The ML-estimated bulk modulus of Cd(FeSb₃)₄ is roughly 107 GPa.
The ML-estimated Debye temperature Θ_D of Tb₂Mn₃Si₅ is roughly 430 K.
The ML-estimated bandgap of Cs₀.₄Tl₃.₆Si₅O₁₂ is roughly 4.35 electron-volts.
The ML-estimated Debye temperature Θ_D of Zn₂Mo is roughly 400 K.
The ML-estimated linear thermal expansivity of MnFeF4 (I4/mcm) is roughly 10.4 10⁻⁶ K⁻¹.
The ML-estimated C11 of GaCo₃ is roughly 280 GPa.
The ML-estimated highest phonon frequency of LiTlSe₂ is roughly 303 cm⁻¹.
The ML-estimated heat of formation of BaRu₂ (#227) is roughly 0.41 eV per atom.